# Approximate values from a learned model for known or invented materials (not first-principles results)

PdGa on amorphous ZrO2 | ML-DFT-r2SCAN (remark: a learned potential made the glass; this method failed a lab check) | metal gate effective work function: 4.14 eV
amorphous HfO2 covered by CaZr | ML-DFT-r2SCAN (remark: a learned potential made the glass; this method failed a lab check) | metal gate effective work function: 3.26 eV
crystalline VP on amorphous ZrO2 | ML-DFT-r2SCAN (remark: a learned potential made the glass; this method failed a lab check) | metal gate effective work function: 4.08 eV
amorphous Al2O3 covered by crystalline NbTiN2, with 7 O/nm² at the interface | ML-DFT-r2SCAN (remark: a learned potential made the glass; this method failed a lab check) | metal gate effective work function: 5.89 eV
amorphous HfO2 covered by CoNi, with 7 O/nm² at the interface | ML-DFT-r2SCAN (remark: a learned potential made the glass; this method failed a lab check) | metal gate effective work function: 5.49 eV
amorphous HfO2 covered by crystalline Tl, with 2 O/nm² at the interface | ML-DFT-r2SCAN (remark: a learned potential made the glass; this method failed a lab check) | metal gate effective work function: 4.70 eV
crystalline Mo3Ca on amorphous Al2O3 | ML-DFT-r2SCAN (remark: a learned potential made the glass; this method failed a lab check) | metal gate effective work function: 3.48 eV
Mo3Tl on amorphous SiO2 | ML-DFT-r2SCAN (remark: a learned potential made the glass; this method failed a lab check) | metal gate effective work function: 4.04 eV